# A fitted model's guesses for real and hypothetical materials (not simulated directly)

We ran ML-r2SCAN meta-GGA on YMgIr2La2 in P-3m1, No. 164 and found that its heat of formation is -0.7 eV/atom.

We ran ML-r2SCAN meta-GGA on the (10-10) surface of LaPdGaSi in P3 and found that its E_surf is 1.2 J/m^2.

When Ba3Nb4O13 in P4/mmm, No. 123 is calculated with ML-r2SCAN and r2SCAN+rVV10, the low-frequency dielectric constant is 154.

We ran ML-r2SCAN+rVV10 on monolayer HfSe2 in contact with PtTe and found that its unrelaxed work of adhesion is 0.3 J/m^2.